Learned estimates of DFT results for materials that may not exist (not calculations):

Compound	Method	Remark	Formation energy [eV/atom]
amorphous La0.53Al0.26Mg0.21O1.4	ML-r2SCAN+rVV10	a learned potential made the glass	-3.43
amorphous Si0.5Sr0.37B0.13O1.56	ML-r2SCAN+rVV10	a learned potential made the glass	-3.09
amorphous C-Mo (40 at.% Mo, balance C)	ML-r²SCAN	a learned potential made the glass	0.34
amorphous C63Si29H8 at 1.830 g/cm³	ML-r2SCAN+rVV10	a learned potential made the glass	0.50
amorphous Si65Na13P11Ba11 oxide	ML-r2SCAN+rVV10	a learned potential made the glass	-2.90
amorphous Hf0.35B0.31Ta0.22Zr0.12O1.96	ML-r2SCAN+rVV10	a learned potential made the glass	-3.19
amorphous C59H33Si8 at 1.831 g/cm³	ML-r2SCAN+rVV10	a learned potential made the glass	0.23
amorphous S0.29Te0.28Se0.22Si0.21	ML-r2SCAN+rVV10	a learned potential made the glass	-0.31
amorphous Zn0.42Zr0.34Ga0.24O1.46	ML-r2SCAN+rVV10	a learned potential made the glass	-2.52
amorphous Ge0.52Zr0.45Ba0.03O1.97	ML-r2SCAN+rVV10	a learned potential made the glass	-2.63
amorphous K55Pb45 oxide	ML-r2SCAN+rVV10	a learned potential made the glass	-1.52
amorphous Hf71Mo13Si11W5 oxide	ML-r2SCAN+rVV10	a learned potential made the glass	-3.33